These calculated values have been blurred a little, so none is exact.

Approximate r2SCAN meta-GGA | SbW on amorphous HfO2 (remark: a learned potential made the glass) | unrelaxed W_sep | 0.0 J m-2
Checked the approximate r2SCAN (VASP, relaxed) electron SBH shift for Ga for Si in plane 1 (site 3, with 2 Ti and 4 Si as neighbours) at a contact of amorphous Ti0.33Si0.67 on Si, sample 2 and got 0.05 eV.
System: substitutional Sn on Ge or Si sites at the Si₀.₇₅Ge₀.₂₅/Si(001) interface (0.42 x 10^14 cm^-2) (remark: the alloy is an ordered stand-in); functional: approximate r2SCAN meta-GGA; change in the band offsets of Si₀.₇₅Ge₀.₂₅ relative to Si: about 0.01 eV.
Method: approximate r2SCAN meta-GGA; property: migration barrier for 3D diffusion; structure: migration of the N interstitial in bixbyite diindium trioxide (Ia-3, #206, +3 charge state); value: 0.4 eV.
For the charge-state transition level (+1/0) referenced to the VBM of a V_{N} center in sinoite (disilicon dinitride oxide) (remark: v_N(0) can rearrange into a lower defect; v_N can rearrange into a lower defect), approximate PBE0 yields about 3.4 eV.
This section concerns substitutional Tl on Ge or Si sites at the Ge/Si(111) interface (1.95 x 10^14 cm^-2), whose ΔE_seg (bulk Si → interface) in approximate r2SCAN meta-GGA is about -0.30 eV.
Approximate r2SCAN meta-GGA upper limit on E_mig for 3D diffusion for V_{Sn}-mediated Si_{Sn} diffusion in rutile tin(IV) oxide (P4₂/mnm, #136, -4 charge state): about 2.24 eV.
For the orthorhombic BaCl₂ (001)/cubic SrTiO₃ (100) heterojunction, the approximate r2SCAN+rVV10 with HSE06 band edges conduction band offset of the film with respect to the substrate is about 2.69 eV.
In the approximate r2SCAN+rVV10 description of tetragonal NbAs (001) on top of chalcopyrite AgAlTe₂ (110) (remark: this method failed a lab check: work of separation), the work of separation is 1.56 J m-2.
Approximate HSE06 hybrid DFT puts the metastable donor ionization energy (+1/0) for Si_{Hf}-F_{O} in o-hafnium(IV) oxide (Pca2₁, #29) at 1.19 eV.
Density functional theory with approximate HSE06 hybrid DFT puts the interstitial site energy in the bulk-like region of Ge, referenced to the main interfacial site for Na in an interfacial interstitial site of the Ge-on-Si(111) heterostructure (1.95 x 10^14 cm^-2) at 0.06 eV.
